Estimates for ideal, clean interfaces

According to ML-estimated r²SCAN+rVV10, Li(110) on MgO(001) (rock salt structure) (remark: this method failed a lab check: a work of adhesion's change between two substrates) has a work of separation of 0.8 J/m².
At the ML-estimated r²SCAN+rVV10 level, Pa-3 PdAs2(100) on P4/mmm NbRu(110) shows a work of separation of 3.3 J/m².